According to ML-DFT (r2SCAN), CoNi₅Pd (R3m) has an estimated energy gap of 0.0 eV.
According to ML-r2SCAN+rVV10, orthorhombic ZrSi(111) deposited on orthorhombic In₄Se₃(010) (remark: this method failed a lab check) has a W_sep of 0.8 J/m².
According to ML-DFT (r2SCAN), a CdZr gate on HfO₂ (remark: a learned potential made the glass; this method failed a lab check) has an effective work function of 3.5 eV.
At the ML-r2SCAN with hybrid band edges level, the Si₀.₈Ga₀.₂O₁.₆₃N₀.₁₈/4H-SiC insulator-semiconductor interface (remark: a learned potential made the glass; this method failed a lab check) shows a CBO (barrier for electrons) of 1.8 eV.
According to ML-r2SCAN+rVV10, the 1L-h-BN/Fe(100) interface has an unrelaxed work of separation W_sep of 0.8 J/m².
According to ML-r2SCAN+rVV10, C₉H₂₀LiN₃Pd₂S (P1̄) has a formation enthalpy of -0.2 eV/atom.
According to ML-DFT (r2SCAN), Be₂GeO₄(110) (I4̄2d) has an IP of 8.1 eV.
At the ML-r2SCAN+rVV10 level, K₅AuO₂Se (P4/mmm) shows a hole effective mass of 4 m_e.
At the ML-DFT (PBEsol) level, Co₃Cu₅ (P4/mmm) shows a G of 75 GPa.
At the ML-r2SCAN+rVV10 level, Ba₃Ca₃Al₆SnIr₆ (P4/mmm) shows an estimated energy gap of 0.0 eV.
At the ML-r2SCAN with HSE06 band edges level, Ni3Si on 4H-SiC(0001) (remark: this method failed a lab check) shows a Schottky barrier height for electrons of 1.6 eV.
According to ML-DFT (r2SCAN), amorphous silicon scandium aluminum oxide (Si₀.₅₆Sc₀.₃₁Al₀.₁₃O₁.₇₈) (remark: a learned potential made the glass) has an estimated E_g (with band tails) of 4.3 eV.
According to ML-DFT (r2SCAN), amorphous zinc indium silicon oxide (Zn₀.₅₇In₀.₂₃Si₀.₂O₁.₃₁₅) (remark: a learned potential made the glass) has a static relative permittivity ε_r of 12.
At the ML-r2SCAN+rVV10 level, amorphous Te-Ta-As (36 at.% Ta and 23 at.% As, balance Te) (remark: a learned potential made the glass) shows a mass per unit volume of 8.4 g/cc.
According to ML-r2SCAN+U, CaTi₄O₈ (R3̄m) has a G of 57 GPa.
At the ML-DFT (r2SCAN) level, amorphous SiScON (24.4 at.% Si, 14.3 at.% Sc, 43.5 at.% O and 17.8 at.% N) (remark: a learned potential made the glass) shows an estimated E_g (with band tails) of 3.2 eV.